Compound & Symmetry & Case & Theory & Remark & Result \\
\hline
AlAs$_{0.75}$Sb$_{0.25}$/Ga$_{0.5}$Al$_{0.5}$P heterojunction, coherently strained to (110)-oriented GaSb & - & - & ML-HSE06 + SOC & this method failed a lab check & E$_c$(Ga$_{0.5}$Al$_{0.5}$P) - E$_c$(AlAs$_{0.75}$Sb$_{0.25}$) -0.53 eV \\
MnGeSe & Pca2$_1$ & point defect $\mathrm{N_{Se}}$, growth conditions most conducive to defect formation & ML-r2SCAN with HSE06 band edges & further charges may be stable & defect formation energy E^f for a mid-gap Fermi level 2.27 eV \\
IrO$_2$ (110) (P4$_2$/mnm)/Al$_2$O$_3$ (0001) (R$\bar{3}$c) stack & - & - & ML-r2SCAN+rVV10 & this method failed a lab check & work of interfacial separation 1.35 J/m2 \\
Tl3CeY2S6 & C2/m & - & ML-r2SCAN+rVV10 & - & CBM effective mass 3.1 m_0 \\
Sb (0001)/NiSi$_2$ (110) & - & - & ML-r2SCAN+rVV10 & this method failed a lab check & work of separation (WoS) 0.74 J/m2 \\
ZnMn$_4$TiSi$_2$ & P4/mmm & (101) surface plane & ML-r²SCAN & - & E$_{surf}$ 1.76 J/m2 \\
CeFe(SO4)F·2H2O & P21/m & (001) surface, from the bulk band edges & ML-r2SCAN+U & - & VBM depth below vacuum 4.75 eV \\
SrLa3Pt3CrO12 & R3 & - & ML-r2SCAN+U & without LO-TO splitting & highest Γ-point phonon frequency 671 cm⁻¹ \\